{"compound": "NbCa2N3", "space_group": "C2/c", "system": "(Ca_Nb + Nb_Ca) defect complex, charge: 0", "method": "ML-DFT-r2SCAN", "total energy change on exchanging the positions of two nearby atoms [eV]": 2.14}